## (10-11)-oriented Mg5Al3 surface in #193
ML-RPBE results
energy of hydrogen adsorption with the revised Perdew–Burke–Ernzerhof (RPBE) functional: -0.1 eV

## LuVB4 in Pbam, (211) surface
an ML model of the study of adsorption in HSE06 (starting from r2SCAN's structures) results
adsorption energy E_ads of S at the HSE06 level: -2.8 eV

## Fe5Ir4 in I4/mmm, (301) surface
ML-RPBE results
energy of nitrogen adsorption with the revised Perdew–Burke–Ernzerhof (RPBE) functional: -0.5 eV

## Nb3Ru4Zn in I4/mmm, (001) surface
ML-RPBE results
energy of nitrogen adsorption with the revised Perdew–Burke–Ernzerhof (RPBE) functional: -1.1 eV

## (010)-oriented EuSc4O6 surface in #63
ML-r2SCAN meta-GGA results
adsorption energy of H2O calculated with the r²SCAN functional: -1.3 eV

## (100)-oriented Ni3CoSn surface in #8
ML-RPBE results
energy of hydrogen adsorption with the revised Perdew–Burke–Ernzerhof (RPBE) functional: -0.4 eV

## Ti8Mo2Rh in C2/m, (31-1) surface
an ML model of the study of adsorption in HSE06+D4 (starting from r2SCAN's structures) results
hydrogen adsorption energy E_ads at the HSE06-D4 level: -1.4 eV

## (11-21)-oriented ZrTiSi surface in #189
an ML model of the study of adsorption in HSE06 (starting from r2SCAN's structures) results
adsorption energy E_ads of H at the HSE06 level: -1.5 eV